Surrogate-model predictions

Fm-3m K2Pt(111) on Fm-3m LiBr(100) was studied in surrogate r2SCAN+rVV10, where its work per unit area to separate the interface into two free surfaces equals 0.21 J/m2. Within surrogate r2SCAN+rVV10, Cmcm ZrSi2(010) on Pmmn Ag3Sn(001) is found to have a work per unit area to separate the interface into two free surfaces of 2.13 J/m2. AuZn(110) on InP(110) was studied in surrogate r2SCAN+rVV10 (remark: this method failed a lab check: work of separation), where its work per unit area to separate the interface into two free surfaces equals 1.23 J/m2. Ni(111)/rutile-type OsO2(110) was studied in surrogate r2SCAN+rVV10 (remark: this method has passed no lab check, and failed one on pairs that react), where its reversible work per unit area to separate the interface into two free surfaces equals 2.48 J/m2. Within surrogate r2SCAN+rVV10, P-31m Ta2N(10-10) on Fm-3m PbS(110) (remark: this method failed a lab check: work of separation) is found to have a work per unit area to separate the interface into two free surfaces of 2.17 J/m2. Within surrogate r2SCAN+rVV10, P63/mmc PtSb(10-11) on R-3m LiRhO2(10-14) (remark: this method failed a lab check: work of separation) is found to have a work per unit area to separate the interface into two free surfaces of 1.54 J/m2. Within surrogate r2SCAN+rVV10, TiN(100) on W2B(101) is found to have a work per unit area to separate the interface into two free surfaces of 2.61 J/m2. Within surrogate r2SCAN+rVV10, Ce(001) on ZrC(001) (rock salt structure) (remark: this method has passed no lab check, and failed one on pairs that react) is found to have a reversible work per unit area to separate the interface into two free surfaces of 2.31 J/m2. Within surrogate r2SCAN+rVV10, TmAu(110) on TaRu(110) is found to have a work per unit area to separate the interface into two free surfaces of 3.39 J/m2. Zr5Si3(0001) on KTbS2(0001) was studied in surrogate r2SCAN+rVV10 (remark: this method failed a lab check: work of separation), where its work per unit area to separate the interface into two free surfaces equals 0.94 J/m2. Within surrogate r2SCAN+rVV10, RuO2(100) on BaNb4O6(001) is found to have a work per unit area to separate the interface into two free surfaces of 2.12 J/m2. MnGa(001) on TiAl3(001) was studied in surrogate r2SCAN+rVV10, where its work per unit area to separate the interface into two free surfaces equals 4.27 J/m2. VIr3(100) on Bi2GeO5(100) was studied in surrogate r2SCAN+rVV10 (remark: this method failed a lab check: work of separation), where its work per unit area to separate the interface into two free surfaces equals 3.58 J/m2. Within surrogate r2SCAN+rVV10, AgMg(110) on CaCO3(10−14) (calcite structure) (remark: this method failed a lab check: a work of adhesion's change between two substrates) is found to have a reversible work per unit area to separate the interface into two free surfaces of 0.73 J/m2. Within surrogate r2SCAN+rVV10, body-centered cubic W(110) on CaO2(001) (remark: this method failed a lab check: work of separation) is found to have a work per unit area to separate the interface into two free surfaces of 6.93 J/m2. Within surrogate r2SCAN+rVV10, PdCoO2(01-12) on NiSb2(010) is found to have a work per unit area to separate the interface into two free surfaces of 1.14 J/m2. Within surrogate r2SCAN+rVV10, Co2MnSn(100) on Co2FeAl(110) is found to have a work per unit area to separate the interface into two free surfaces of 4.42 J/m2. Within surrogate r2SCAN+rVV10, I4/mmm In(001) on I4/mcm BaTe2(112) (remark: this method failed a lab check: work of separation) is found to have a work per unit area to separate the interface into two free surfaces of 0.75 J/m2. Within surrogate r2SCAN+rVV10, Pnma TiSi(110) on R-3c GaF3(10-14) (remark: this method failed a lab check: work of separation) is found to have a work per unit area to separate the interface into two free surfaces of 1.64 J/m2. Within surrogate r2SCAN+rVV10, NbIr(100) on PtGe(001) is found to have a work per unit area to separate the interface into two free surfaces of 3.67 J/m2. Fe2B(101) on MnPd(001) was studied in surrogate r2SCAN+rVV10, where its work per unit area to separate the interface into two free surfaces equals 4.03 J/m2. Within surrogate r2SCAN+rVV10, IrGe(001) on Ag2O3(110) (remark: this method failed a lab check: work of separation) is found to have a work per unit area to separate the interface into two free surfaces of 3.68 J/m2. Within surrogate r2SCAN+rVV10, NdZn(100) on Ir2Si(001) is found to have a work per unit area to separate the interface into two free surfaces of 3.89 J/m2. Within surrogate r2SCAN+rVV10, SrMnO3(110) on NaMgF3(001) is found to have a work per unit area to separate the interface into two free surfaces of 1.67 J/m2.